Estimated by a model fitted to DFT

compound, method, remark, interfacial work of separation [J m⁻²]
Sn(100) on SrMoO₃(110), ML-r2SCAN+rVV10, "this method has passed no lab check, and failed one on pairs that react", 1.04
LaGa₂(0001) (P6/mmm)/TeO₃(0001) (R-3c) junction, ML-r2SCAN+rVV10, this method failed a lab check: work of separation, 7.09
WC(10-10) (P-6m2)/Li₂PdO₂(011) (Immm) junction, ML-r2SCAN+rVV10, this method failed a lab check: work of separation, 0.7
Be(0001) on NbN(001) (rock salt structure), ML-r2SCAN+rVV10, "this method has passed no lab check, and failed one on pairs that react", 2.09